Approximate values: calculated results with some random noise added.

For As_N at the AlN/GaN(0001) interface (2.85×10¹⁴ per cm²), the segregation energy (from the interior of GaN) expected from approximate HSE06 is 0.1 eV.
Checked the approximate HSE06 segregation energy (from the interior of In0.5Al0.5P) for Sb_P at the In0.5Al0.5P/In0.5Ga0.5P(001) interface (1.55×10¹⁴ per cm²) and got -0.17 eV.
The approximate r2SCAN segregation energy (from the interior of In0.5Al0.5P) for Ge substituting for Al, Ga or In at the In0.5Al0.5P/In0.5Ga0.5P(001) interface (0.78×10¹⁴ per cm²) is 0.0 eV.
The approximate r2SCAN segregation energy (from the interior of In0.5Al0.5As) for tin substituted for aluminum or indium at the interface between In0.5Al0.5As and the InP(001) substrate (1.43×10¹⁴ per cm²) is about -0.04 eV.
Using approximate r2SCAN, we find that the segregation energy (from the interior of In0.5Al0.5As) for Cu_i at the In0.5Al0.5As/InP(001) heterointerface (0.72×10¹⁴ per cm²) is -0.04 eV.
Turning to oxygen substituted for arsenic or phosphorus at the interface between In0.5Ga0.5As and the InP(001) substrate (0.72×10¹⁴ per cm²), the approximate r2SCAN segregation energy (from the interior of In0.5Ga0.5As) amounts to -0.2 eV.
Result for tin replacing germanium or silicon at the interface of Si0.5Ge0.5 grown on (001)-oriented germanium (1.55×10¹⁴ per cm²) (remark: the alloy is an ordered stand-in), approximate r2SCAN level, segregation energy (from the interior of Si0.5Ge0.5): about -0.06 eV.
As for selenium replacing germanium or silicon at the interface between the Ge layer and the Si0.25Ge0.75(001) substrate (0.79×10¹⁴ per cm²) (remark: the alloy is an ordered stand-in), the segregation energy (from the interior of Si0.25Ge0.75) with approximate r2SCAN comes out at 0.06 eV.
What does approximate r2SCAN give for the segregation energy (from the interior of GaAs) of antimony substituted for arsenic or phosphorus at the interface between In0.5Ga0.5P and the GaAs(001) substrate (0.78×10¹⁴ per cm²)? 0.0 eV.
As for Si in place of Al, Ga or In at the interface of In0.5Al0.5As on In0.5Ga0.5As(001) (1.44×10¹⁴ per cm²), the segregation energy (from the interior of In0.5Al0.5As) with approximate HSE06 comes out at -0.19 eV.
In approximate HSE06, the segregation energy (from the interior of Si) associated with Sb in place of Ge or Si at the interface of Ge on Si(111) (1.95×10¹⁴ per cm²) is 0.06 eV.
Using approximate HSE06, we find that the segregation energy (from the interior of Si0.75Ge0.25) for Na (interstitial) at the boundary between the Si0.75Ge0.25 layer and the underlying Si(110) (1.19×10¹⁴ per cm²) (remark: the alloy is an ordered stand-in) is about 0.01 eV.
For arsenic replacing germanium or silicon at the interface of Si0.5Ge0.5 grown on (001)-oriented germanium (1.55×10¹⁴ per cm²) (remark: the alloy is an ordered stand-in), we find the approximate r2SCAN segregation energy (from the interior of Ge) to be about -0.14 eV.
With exchange and correlation described by approximate r2SCAN, the segregation energy (from the interior of Ge) for boron replacing germanium or silicon at the interface of Si0.5Ge0.5 grown on (001)-oriented germanium (1.55×10¹⁴ per cm²) (remark: the alloy is an ordered stand-in) is about 0.06 eV.
Our approximate r2SCAN estimate of the segregation energy (from the interior of GaAs) for C_As at the Al0.25Ga0.75As/GaAs(001) interface (1.56×10¹⁴ per cm²) is about -0.18 eV.
At the approximate r2SCAN level, the segregation energy (from the interior of InP) for iron substituted for aluminum or indium at the interface between In0.5Al0.5As and the InP(001) substrate (1.43×10¹⁴ per cm²) is about 0.04 eV.
Approximate r2SCAN puts the segregation energy (from the interior of GaAs) for Be in place of Al or Ga at the interface of AlAs on GaAs(001) (1.56×10¹⁴ per cm²) at 0.05 eV.
